# Machine-learning estimates for materials that may not exist (not first-principles results)

ML-HSE run on Ag3BO3 (R-3c), Sr on Ag's site (remark: further charges may be stable) finished: (+/0) defect level above the top of the valence band = 2.1 eV
ML-HSE run on indium fluoride (InF3) (P-3c1), Sn replacing In (remark: further charges may be stable) finished: (+/0) defect level above the top of the valence band = 5.6 eV